The ML-estimated energy of formation of GdAg3 is of order -0.18 eV/atom.
The ML-estimated energy of formation of HfTiSe<sub>4</sub> is of order -1.33 eV/atom.
The ML-estimated energy of formation of K<sub>2</sub>NaLaCl<sub>6</sub> is of order -2.45 eV/atom.
The ML-estimated energy of formation of KS<sub>4</sub>Cl is of order -0.64 eV/atom.
The ML-estimated energy of formation of La<sub>3</sub>Ir<sub>4</sub> is of order -0.68 eV/atom.
The ML-estimated energy of formation of Li5W24 is of order 0.05 eV/atom.
The ML-estimated energy of formation of LiYb is of order -0.15 eV/atom.
The ML-estimated energy of formation of LaMn<sub>2</sub> is of order -0.25 eV/atom.
The ML-estimated energy of formation of O11Sn6 is of order -1.98 eV/atom.
The ML-estimated energy of formation of SrSc<sub>2</sub>Se<sub>4</sub> is of order -2.08 eV/atom.
The ML-estimated energy of formation of AlCo₂Dy is of order -0.53 eV/atom.